Surrogate-model predictions

h-BN, I on N's site next to Si on B's site | ML-estimated HSE06 (remark: shallow levels aren't counted) | transition level above valence band (+1/-1) 4.72 eV
diamond cubic Si in Fd-3m, Cu_i-Na_i complex | ML-HSE06 (remark: shallow levels aren't counted) | ε(+1/0) referenced to the valence band edge 0.95 eV
zincite (ZnO), Be_Zn-Cr_i complex | ML-estimated HSE06 | stabilization energy of the pair in Be_Zn(0) + Cr_i(+2) → Be_Zn–Cr_i(+2) 0.75 eV
hexagonal GaN, iron substituting for gallium next to a strontium atom occupying a gallium site | ML-predicted HSE06 | binding energy for Fe_Ga(0) + Sr_Ga(0) → Fe_Ga–Sr_Ga(0) 0.41 eV
monoclinic ZrO2 in P21/c, nearest-neighbor pair of niobium at a zirconium site and a chlorine atom occupying an oxygen site | surrogate HSE06 (remark: shallow levels aren't counted) | transition level above valence band (+4/+2) 0.39 eV
MgO in Fm-3m, Sb_int(+3), rock-salt | estimated HSE06 | migration barrier 2.31 eV
α-quartz SiO2, O vacancy paired with interstitial Li | ML-HSE06 (remark: shallow levels aren't counted) | +1/0 thermodynamic level (from VBM) 5.91 eV
ZB InP, Ga substituting for P paired with a N atom at an interstitial site | surrogate HSE06 | energy gain upon Ga_P(+1) + N_i(0) → Ga_P–N_i(+1) 1.17 eV
zircon, ZrSiO4, F at a site normally held by O adjacent to one Sc atom in place of a host Zr atom | surrogate HSE06 | binding energy (positive if they attract) (F_O(+1) + Sc_Zr(0) → F_O–Sc_Zr(+1)) 0.3 eV
3C-SiC, nearest-neighbour pair of the Co interstitial and a single Cl atom replacing Si | ML-predicted HSE06 (remark: shallow levels aren't counted) | transition level above valence band (+2/+1) 1.13 eV
β-Si3N4, C atom occupying a Si site next to a Li atom at an interstitial site | ML-estimated HSE06 | fixed-charge binding energy for C_Si(-1) + Li_i(+1) → C_Si–Li_i(0) 2.04 eV
θ-Al2O3 in C2/m, As replacing an O atom paired with W replacing an Al atom | ML-predicted HSE06 (remark: shallow levels aren't counted) | +1/0 level, VBM-referenced 3.48 eV
polar orthorhombic HfO2, N_O substitution beside a Cd_Hf substitution | ML-estimated HSE06 | charge-conserving binding energy for Cd_Hf(-2) + N_O(+1) → Cd_Hf–N_O(-1) 0.88 eV
zircon-type HfSiO4, nearest-neighbor pair of antimony at a silicon site and beryllium substituting for hafnium | ML-HSE06 | reaction energy gain for Be_Hf(-2) + Sb_Si(-1) → Be_Hf–Sb_Si(-3) 0.4 eV
w-AlN, As_N-S_N complex | ML-HSE06 | binding energy in the neutral charge state 0.08 eV
Hf0.5Zr0.5O2 in hafnia's polar orthorhombic form, with Hf and Zr in alternate (001) planes, Ga on Hf's site next to Mn on Hf's site | surrogate HSE06 | binding energy (positive if they attract) (Ga_Hf(0) + Mn_Hf(+1) → Ga_Hf–Mn_Hf(+1)) 0.43 eV